A fitted model's guesses

compound	space group	case	functional	result
Sr2Ge4TeO12	P4/nbm	-	ML-r²SCAN	hole effective mass mp* 3.3 m0
Sc₂MgSnS₆	P2₁	-	ML-r²SCAN+U	hole effective mass mp* 1.18 m0
C₄H₁₁FO₆P₂	P1̄	-	ML-r²SCAN+rVV10	hole effective mass mp* 13.2 m0
RbKZrF₆	P3̄1c	-	ML-r²SCAN	hole effective mass mp* 37 m0
RbZnRhF6	Imma	-	ML-r²SCAN	hole effective mass mp* 4.6 m0
Sr₂VO₄Cl	Pbcm	-	ML-r²SCAN	hole effective mass mp* 3.3 m0
TlYW₂O₈	C2/c	-	ML-r²SCAN+rVV10	hole effective mass mp* 2.34 m0
Cs2HfBr2F4	C2/m	-	ML-r²SCAN+rVV10	hole effective mass mp* 3.8 m0
C12H6F4	P-1	-	ML-r²SCAN+rVV10	hole effective mass mp* 4.9 m0
K₃Ra₂U₃O₂₀	R3m	-	ML-r²SCAN+U	hole effective mass mp* 10.5 m0
Sr₉Pa₁₄Si₂Se₄₇	C2/c	-	ML-r²SCAN+rVV10	hole effective mass mp* 9.8 m0
InGaF₄	C2/c	-	ML-r²SCAN+rVV10	hole effective mass mp* 1.69 m0
AlSCl₇ (trichlorosulfonium tetrachloroaluminate)	P1	-	ML-r²SCAN+rVV10	hole effective mass mp* 9.9 m0
Na₈Sb₂Se	C2/m	-	ML-r²SCAN+rVV10	hole effective mass mp* 0.74 m0
LiRa₃NbO₆	R3̄c	-	ML-r²SCAN	hole effective mass mp* 3.8 m0
V₂MoO₈	Cmm2	-	ML-r²SCAN+rVV10	hole effective mass mp* 2.15 m0
Na₃GdI₆	P2₁/c	-	ML-r²SCAN+rVV10	hole effective mass mp* 1.99 m0
Zn₂Mn₃O₈	P1̄	-	ML-r²SCAN+U	hole effective mass mp* 3.9 m0
Na₃TaNb₂O₆	P6̄m2	-	ML-r²SCAN	hole effective mass mp* 0.73 m0
Li₄CoSiNi₅P₈O₃₀	P1̄	-	ML-r²SCAN+U	hole effective mass mp* 17.4 m0
Ba2PrV3O11	P21/c	-	ML-r²SCAN+U	hole effective mass mp* 11.4 m0
VZnCr3As2O12	C2/c	-	ML-r²SCAN+U	hole effective mass mp* 13.0 m0
SbI2Cl	P1	-	ML-r²SCAN+rVV10	hole effective mass mp* 1.74 m0
Li3YGa3H3O9	P21	-	ML-r²SCAN	hole effective mass mp* 9.5 m0
Bi₃InSe₆	Pm	-	ML-r²SCAN+rVV10	hole effective mass mp* 0.83 m0
C₉H₁₀AgClN₆O₄	P1̄	-	ML-r²SCAN+rVV10	hole effective mass mp* 10.0 m0
C₁₀H₁₂BrRhO	P1̄	-	ML-r²SCAN+rVV10	hole effective mass mp* 10.9 m0
Rb2CsRhF6	P-1	-	ML-r²SCAN	hole effective mass mp* 41 m0
Ba₃MnW₂Br₂O₉	C2/m	-	ML-r²SCAN+rVV10	hole effective mass mp* 7.5 m0
CsAl₅Se₈	Cm	-	ML-HSE06 with spin-orbit coupling where it matters, averaged at 300 K, over all directions	avg. mh* at the HSE06 level 1.27 m0
Li3PrMo2O6	C2/m	-	ML-r²SCAN+U	hole effective mass mp* 5.2 m0
In₇BSe₂₀	Cm	carriers: holes	ML-HSE06 with spin-orbit coupling where it matters, averaged at 300 K, over all directions	avg. mh* at the HSE06 level 2.19 m0